Machine-learning estimates, not calculations

{"compound": "zinc-blende silicon carbide", "system": "vacancy–Ta defect pair (Va(Si)–Ta(C))", "method": "ML-predicted DFT-HSE06", "binding energy of the complex (> 0 is attractive) for (Ta(C)-Va(Si))[0] formed from Ta(C)[+] + Va(Si)[-] [eV]": 4.2}